1. GaSb/GaP heterojunction, (001) orientation, at the in-plane lattice constant of In0.81Al0.19As: ML-HSE06 + SOC (remark: this method failed a lab check) CBO (second layer − the first layer) -0.6 eV